Estimates from a network trained on simulations (not first-principles results):

Au₃S₄Ti (space group P4̄3m, no. 215) | ML-PBEsol with spin–orbit coupling | electrical resistivity at 300 K 131 micro-ohm cm
monoclinic Hf₂Te(001)/cubic strontium sulfide (100) interface | ML-r²SCAN+rVV10 with HSE06 band edges (remark: this method failed a lab check) | electron barrier height 0.7 eV
Li₇Pd₅ (space group C2/m, no. 12), pair of Li_Pd and Pd_Li antisite defects, charge: 0 | ML-r2SCAN meta-GGA | antisite pair formation energy (nearby sites) 0.4 eV
CoGa₂S₄ (space group I4̄2m, no. 121), gallium-on-sulfur antisite defect, in the growth limit that most favours this defect | ML-r²SCAN with HSE06 band edges (remark: further charges may be stable) | defect formation energy with EF halfway between the VBM and CBM 2.7 eV